Estimates from a network trained on simulations for materials that may not exist.

Calculations on C12H10Cl3NO3W in P2_1/m with ML-r2SCAN+rVV10 yield a mean electron mass of 6.9 m_e.
With ML-r2SCAN, we obtain for MgTa3N4 in P63/mmc a bulk modulus of 298 GPa.
With ML-r2SCAN, we obtain for Sr3RhCu3 in C2/m a shear modulus of 18.8 GPa.
With ML-r2SCAN, we obtain for Zr3Ti2In3 in P3m1 a shear modulus of 49 GPa.
Calculations on the (20-1) surface of Ni3Zn5 in C2/c with ML-r2SCAN yield a work function of 4.52 eV.
With ML-r2SCAN+rVV10, we obtain for the Zn(0001)–single-layer ZrS3 interface a unrelaxed work of separation of 0.42 J/m².
With ML-r2SCAN, we obtain for Rb3Sr4Li21Sc4Si6O34 in P2_1 a mean electron mass of 0.72 m_e.
With ML-HSE06, we obtain for Ge14H8Ga2N14 in P2_1/c an estimated band gap of 2.92 eV.